Hf2CN4 (space group P-3m1, No. 164), point defect Ni_Hf
functional: an ML model of the study of a defect (r²SCAN, against HSE06's band edges)
remark: further charges may be stable
defect formation enthalpy at mid-gap EF under the growth conditions most favourable to the defect: 3.19 eV

Mg2SrO3 (space group Immm, No. 71), point defect N_i
functional: an ML model of the study of a defect (r²SCAN, against HSE06's band edges)
remark: further charges may be stable
defect formation enthalpy at mid-gap EF under the growth conditions most favourable to the defect: 4.83 eV